A fitted model's guesses (not simulated directly):

When a Se vacancy defect (Vac_Se) in Cu2BeSiSe4 (space group No. 7) is calculated with ML-r²SCAN with HSE06 band edges (remark: further charges may be stable), the (-/0) CTL above the VBM is 1.44 eV. When C on P's site in Ag3Sn2Ge3P6 (space group I-43m) is calculated with ML-DFT-HSE06 (remark: further charges may be stable), the (-/0) CTL above the VBM is 0.03 eV. When F incorporated on the Se sublattice (F_Se) in Cu2ZnSnSeS3 (space group No. 1) is calculated with ML-DFT-HSE06 (remark: further charges may be stable), the (-/0) CTL above the VBM is 0.87 eV. When Mg incorporated on the Sc sublattice (Mg_Sc) in Sr6ScAl(BO3)6 (space group No. 148) is calculated with ML-r²SCAN with HSE06 band edges (remark: further charges may be stable), the (-/0) CTL above the VBM is 1.48 eV. We ran ML-r²SCAN with HSE06 band edges on Li on Zn's site in K2ZnH4 (space group Pnma) (remark: further charges may be stable) and found that its (-/0) CTL above the VBM is 1.84 eV. We ran ML-DFT-HSE06 on N incorporated on the P sublattice (N_P) in MgSiAsP (space group No. 9) (remark: further charges may be stable) and found that its (-/0) CTL above the VBM is 1.99 eV. When a Ba-on-N antisite (Ba_N) in BaGeN2 (space group No. 122) is calculated with ML-r²SCAN with HSE06 band edges (remark: further charges may be stable), the (-/0) CTL above the VBM is 2.43 eV. When a Te-on-F antisite (Te_F) in Ba2TeF2 (space group No. 139) is calculated with ML-r²SCAN with HSE06 band edges (remark: further charges may be stable), the (-/0) CTL above the VBM is 0.86 eV. When a F interstitial (F_i) in t-AlF3 is calculated with ML-DFT-HSE06 (remark: further charges may be stable), the (-/0) CTL above the VBM is 3.31 eV. We ran ML-DD-RSH-CAM on C incorporated on the O sublattice (C_O) in Sr3(PO4)2 (space group No. 166) (remark: further charges may be stable) and found that its (-/0) CTL above the VBM is 5.78 eV. When a F vacancy defect (Vac_F) in beryllium fluoride BeF2 (space group No. 72) is calculated with ML-DD-RSH-CAM (remark: further charges may be stable), the (-/0) CTL above the VBM is 9.34 eV. We ran ML-DFT-HSE06 on Ti on Al's site in Ca3Al3NbSi2O14 (space group P321) (remark: further charges may be stable) and found that its (-/0) CTL above the VBM is 4.92 eV. When a Sn-on-S antisite (Sn_S) in tin sulfide SnS (space group No. 62) is calculated with ML-DFT-HSE06 (remark: further charges may be stable), the (-/0) CTL above the VBM is 0.64 eV. We ran ML-DFT-HSE06 on Se incorporated on the Si sublattice (Se_Si) in MgIn3SiAs4P (space group No. 21) (remark: further charges may be stable) and found that its (-/0) CTL above the VBM is 1.44 eV. When B incorporated on the Te sublattice (B_Te) in silver copper aluminum telluride AgCuAl2Te4 (space group No. 121) is calculated with ML-DFT-HSE06 (remark: further charges may be stable), the (-/0) CTL above the VBM is 0.23 eV. When Li incorporated on the Mg sublattice (Li_Mg) in barium magnesium phosphide BaMg2P2 (space group No. 164) is calculated with ML-r²SCAN+rVV10 with HSE06 band edges (remark: further charges may be stable), the (-/0) CTL above the VBM is 0.16 eV. When Mg on In's site in BaIn2O4 (space group P21/m) is calculated with ML-r²SCAN with HSE06 band edges (remark: further charges may be stable), the (-/0) CTL above the VBM is 0.98 eV. When Sr incorporated on the Sb sublattice (Sr_Sb) in BaSbO2Cl (space group No. 63) is calculated with ML-r²SCAN with HSE06 band edges (remark: further charges may be stable), the (-/0) CTL above the VBM is 1.14 eV. When Pd on Ga's site in Ga4As3P (space group P-43m) is calculated with ML-r²SCAN with HSE06 band edges (remark: further charges may be stable), the (-/0) CTL above the VBM is 0.53 eV. We ran ML-r²SCAN+rVV10 with HSE06 band edges on La incorporated on the In sublattice (La_In) in indium aluminum phosphide In7AlP8 (space group No. 216) (remark: further charges may be stable) and found that its (-/0) CTL above the VBM is 2.01 eV. We ran ML-DFT-HSE06 on Mg incorporated on the Ga sublattice (Mg_Ga) in indium gallium phosphide In7GaP8 (space group No. 216) (remark: further charges may be stable) and found that its (-/0) CTL above the VBM is 0.04 eV. We ran ML-DD-RSH-CAM on N on O's site in Ba2MgSi2O7 (space group P-421m) (remark: further charges may be stable) and found that its (-/0) CTL above the VBM is 4.22 eV. We ran ML-DFT-HSE06 on W on N's site in Mg3WN4 (space group Pmn21) (remark: further charges may be stable) and found that its (-/0) CTL above the VBM is 3.72 eV. When Pb incorporated on the Bi sublattice (Pb_Bi) in bismuth selenide Bi2Se3 (space group No. 166) is calculated with ML-r²SCAN+rVV10 with HSE06 band edges (remark: further charges may be stable), the (-/0) CTL above the VBM is 0.00 eV. When F vacancy in InOF (space group R-3) is calculated with ML-DFT-HSE06 (remark: further charges may be stable), the (-/0) CTL above the VBM is 3.43 eV. When a Ba-on-As antisite (Ba_As) in barium cadmium arsenide Ba2CdAs2 (space group No. 72) is calculated with ML-r²SCAN with HSE06 band edges (remark: further charges may be stable), the (-/0) CTL above the VBM is 1.07 eV. When Cu incorporated on the Y sublattice (Cu_Y) in YOF (space group No. 166) is calculated with ML-DD-RSH-CAM (remark: further charges may be stable), the (-/0) CTL above the VBM is 3.16 eV. We ran ML-r²SCAN with HSE06 band edges on a Se vacancy defect (Vac_Se) in RaSrCaSeO6 (space group No. 216) (remark: further charges may be stable) and found that its (-/0) CTL above the VBM is 1.97 eV. When C incorporated on the P sublattice (C_P) in Cu6Hg3P4S12 (space group No. 146) is calculated with ML-DD-RSH-CAM (remark: further charges may be stable), the (-/0) CTL above the VBM is 0.68 eV. We ran ML-r²SCAN+rVV10 with HSE06 band edges on a Se-on-Ti antisite (Se_Ti) in TiAg8Sb4Se7S5 (space group No. 2) (remark: further charges may be stable) and found that its (-/0) CTL above the VBM is 0.81 eV. We ran ML-r²SCAN with HSE06 band edges on Cr incorporated on the Bi sublattice (Cr_Bi) in high-temperature monoclinic BiPO4 (remark: further charges may be stable) and found that its (-/0) CTL above the VBM is 3.29 eV. When a Ti-on-Ag antisite (Ti_Ag) in titanium zinc silver oxide Ti4Zn3Ag2O12 (space group No. 146) is calculated with ML-DD-RSH-CAM (remark: further charges may be stable), the (-/0) CTL above the VBM is 3.99 eV.